crystal & space group & functional & shear modulus μ [GPa] \\
\hline
TiAlFeO₅ & C2/m & ML-r2SCAN+U & 85 \\
Pd₂NiSi₆ & P3̄m1 & ML-r²SCAN & 30.5 \\
ordered ZnTe₀.₁₂₅Se₀.₅S₀.₃₇₅ & P3m1 & ML-r²SCAN & 30.9 \\
AgBi8Pa7(MnO3)16 & P-1 & ML-r²SCAN & 43.9 \\
V₃RaLiO₉ & P1̄ & ML-r²SCAN & 21.3 \\
Ag₂Cu₆Nb₃Te₇Se₉ & R3 & ML-r²SCAN & 11.7 \\
NiBaAs & P2₁3 & ML-r2SCAN+rVV10 & 28.1 \\
W₇ZrCr₈F₄₈ & R3̄ & ML-r2SCAN+U & 24.0 \\